Properties predicted by machine learning for known or invented materials (not simulated directly):

[ML-r²SCAN] hexagonal Zr3TiCo8 (#193): imaginary dielectric function ε2 (interband only) at 0.75 eV = 66
[ML-r²SCAN] rhombohedral K8Tl11 (#167): imaginary dielectric function ε2 (interband only) at 0.75 eV = 36.7
[ML-r2SCAN+rVV10] cubic ytterbium monoselenide (YbSe) (#225): imaginary dielectric function ε2 (interband only) at 0.75 eV = 16.6
[ML-r²SCAN] Hf3Al12In (P4/mmm): imaginary dielectric function ε2 (interband only) at 0.75 eV = 66
[ML-r²SCAN] tetragonal HfPtNbAu (#99): imaginary dielectric function ε2 (interband only) at 0.75 eV = 21.0
[ML-r²SCAN] Hf2NiGa (P4/mmm): imaginary dielectric function ε2 (interband only) at 0.75 eV = 48.9
[ML-r²SCAN] orthorhombic Cd4Ag8Ge3PdO16 (#25): imaginary dielectric function ε2 (interband only) at 0.75 eV = 1.20
[ML-r2SCAN+rVV10] MgSc4Zn2InO2 (P4/mmm): imaginary dielectric function ε2 (interband only) at 0.75 eV = 24.7